| Crystal | Space group | Case | Theory | Remark | Result |
|---|---|---|---|---|---|
| TcCo₃CdBr₁₂ | C2 | - | ML-r²SCAN+U+rVV10 | - | hole eff. mass 5 m_0 |
| PdNa₂F₄(100) | P4/ncc | from the bulk band edges | ML-HSE | - | VBM depth below vacuum 6.5 eV |
| zirconium | P6/mmm | dilute Ba solute | ML-r²SCAN | - | solution energy E_sol (elemental solute reference) 2.4 eV |
| Ac₂Ge₂Te | R3̄m | - | ML-r²SCAN+rVV10 | - | E_f -1.2 eV per atom |
| V₈In₇BiO₂₈ | C2 | - | ML-r²SCAN | - | E_f -2.2 eV per atom |
| UCrBa₂O₆(210) | Fm3̄m | - | ML-r²SCAN | - | specific surface energy 1.3 J/m2 |
| Zn0.625Cd0.375Se0.5Te0.5/In0.625Ga0.375As0.875Sb0.125 on GaSb(110) | - | - | ML-HSE06 with spin–orbit coupling | this method failed a lab check | valence band offset ΔE_v (positive if lower in In₀.₆₂₅Ga₀.₃₇₅As₀.₈₇₅Sb₀.₁₂₅) -0.6 eV |
| BL HfSe₃ | - | - | ML-r²SCAN+rVV10 | this method failed a lab check | interlayer separation energy 0.34 J/m2 |